Estimated by a model fitted to DFT

At the ML-estimated r2SCAN+rVV10 level, TaS₂(0001) covered by VNi₃(001) shows an interfacial work of separation of 2.4 J m-2.